Compound  Space group  Functional  Remark  Result
melt-quenched amorphous 73.1SiO₂·19.8Al₂O₃·7.2TiO₂  -  ML-r2SCAN  a learned potential made the glass  energy of formation per atom -2.98 eV/atom
largely disordered Ag3Cr on amorphous HfO2  -  ML-r2SCAN  a learned potential made the glass; this method failed a lab check  effective work function (EWF) 4.05 eV
K₂CdGeSe₄  C2, #5  ML-r²SCAN+rVV10  -  estimated bandgap 2.16 eV
CaMnCoAs₂  Pmn2₁, #31  ML-r²SCAN+rVV10  -  α_V/3 at 300 K 14.6 ppm/K
BaSiAg₂TeS₄  P1, #1  ML-r²SCAN+rVV10  -  bulk modulus 38.6 GPa
BHS  R3m, #160  ML-GW (G0W0 from r²SCAN)  -  estimated bandgap 5.27 eV
AlTaO₄ in contact with Si  -  ML-r²SCAN with hybrid band edges  a learned potential made the glass; this method failed a lab check  E_c(AlTaO₄) - E_c(Si) 0.90 eV
Y₃VIn₃Co₆Cu  P3̄m1, #164  ML-r2SCAN  -  bulk modulus 96 GPa
PaPo₂  P3̄m1, #164  ML-r2SCAN  -  hole mass 4.9 mₑ
LuNb₇O₁₉  P6̄c2, #188  ML-r2SCAN  without LO-TO splitting  top zone-centre optical mode 942 cm^-1
C₈H₆AgN₃  P2₁/c, #14  ML-HSE06  -  estimated bandgap 3.65 eV
KSc₆Hf₂N₉(101̄0) surface  P3̄m1, #164  ML-r2SCAN  -  ionization potential 3.57 eV
SnMo₃C₄(110) surface  P4/mbm, #127  ML-PBEsol  -  surface formation energy 1.30 J/m²
phenakite-type Li₂MoO₄  -  ML-r2SCAN  without LO-TO splitting  top zone-centre optical mode 941 cm^-1
Pd₂Si(0001) covered by RuAl(110)  -  ML-r²SCAN+rVV10  this method failed a lab check  interfacial cleavage energy 3.33 J/m²
Pb₄SnPSe₂  Cmmm, #65  ML-r²SCAN+rVV10  -  plasma frequency 4.35 eV